Approximate values from a learned model for possibly hypothetical materials (not first-principles results)

ML-r2SCAN meta-GGA run on CaLuAl3ON4 (P2/m), temperature: 300 finished: Tr(κL)/3 of the isotopically pure material at 300 K (BTE, r2SCAN functional) = 18.2 W/mK